Estimated by a model fitted to DFT

Calculations on Cu diffusing interstitially in orthorhombic YF3 (+1 charge state) with ML-HSE06 hybrid DFT yield a migration barrier of 1.14 eV.
With ML-predicted HSE06 hybrid DFT, we obtain for substitutional Hf on the B site complexed with substitutional Sc on the B site in zinc blende BN a binding energy (positive if they attract) (Hf_B(+1) + Sc_B(0) → Hf_B–Sc_B(+1)) of 0.18 eV.
Calculations on substitutional Si on the Al site complexed with interstitial N in corundum (Al2O3) with estimated HSE06 hybrid DFT (remark: shallow levels aren't counted) yield a transition level below conduction band (+3/+2) of 7.07 eV.
With ML-HSE06 hybrid DFT, we obtain for substitutional Hf on the Si site complexed with substitutional Na on the Si site in quartz (SiO2) [P3_221] (remark: shallow levels aren't counted) a transition level above valence band (0/-1) of 1.79 eV.